ML-estimated formation enthalpy of PaF$_{5}$ (space group #12) is -3.82 eV atom⁻¹ at RT.
ML-estimated formation enthalpy of U$_{2}$SiH$_{4}$Se$_{10}$ is -0.74 eV atom⁻¹ at RT.